Machine-learning estimates, not calculations

Within estimated r2SCAN+rVV10, Si3Ge(112) (P-4m2) [diamond structure (110)] covered by NaMgF3(001) (Pnma) is found to have a W_sep of 0.96 J/m^2. Within estimated r2SCAN+rVV10, Ccce AuSn4(010) on Pnma TiB(001) is found to have a W_sep of 2.81 J/m^2. Within estimated r2SCAN+rVV10, ZrS(001) (P4/nmm) covered by Cu6Sn5(001) (C2/c) is found to have a W_sep of 0.75 J/m^2. Within estimated r2SCAN+rVV10, LaRu2(111) (Fd-3m) covered by NdGa2(0001) (P6/mmm) is found to have a W_sep of 2.92 J/m^2. PrPt2(110) (Fd-3m) covered by Ca(110) (Fm-3m) was studied in estimated r2SCAN+rVV10, where its W_sep equals 2.46 J/m^2. Within estimated r2SCAN+rVV10, PbBr2(001) (Pnma) covered by WB2(0001) (P6_3/mmc) (remark: this method failed a lab check: work of separation) is found to have a W_sep of 1.61 J/m^2. Pnma YAlO3(001) on Pnma Ca2GeO4(010) was studied in estimated r2SCAN+rVV10, where its W_sep equals 1.84 J/m^2. YNiSb(110) (F-43m) covered by CoSb3(110) (Im-3) was studied in estimated r2SCAN+rVV10, where its W_sep equals 2.12 J/m^2. Within estimated r2SCAN+rVV10, CdCl2(0001) (R-3m) covered by As2Te3(100) (C2/m) is found to have a W_sep of 0.15 J/m^2. Within estimated r2SCAN+rVV10, LaSeF(0001) (P6_3/mmc) covered by Pt2Te3(0001) (R-3m) (remark: this method failed a lab check: work of separation) is found to have a W_sep of 0.5 J/m^2. RbSmO2(10-14) (R-3m) covered by TbZn(110) (Pm-3m) was studied in estimated r2SCAN+rVV10 (remark: this method failed a lab check: work of separation), where its W_sep equals 1.14 J/m^2. Within estimated r2SCAN+rVV10, Fm-3m Cu(100) on Pnma SrZrO3(010) (remark: this method failed a lab check: work of separation) is found to have a W_sep of 1.38 J/m^2. Within estimated r2SCAN+rVV10, Sb(0001) (R-3m) covered by Nb3Ge(111) (Pm-3n) is found to have a W_sep of 2.28 J/m^2. Within estimated r2SCAN+rVV10, Ta2AlC(0001) (P6_3/mmc) covered by WSi2(110) (I4/mmm) is found to have a W_sep of 5.13 J/m^2. Within estimated r2SCAN+rVV10, ScNi2(100) (Fd-3m) covered by Nb3B2(110) (P4/mbm) is found to have a W_sep of 4.24 J/m^2. Within estimated r2SCAN+rVV10, Os(0001) on rutile-structured SnO2(101) (remark: this method failed a lab check: a work of adhesion's change between two substrates) is found to have a W_sep of 2.5 J/m^2.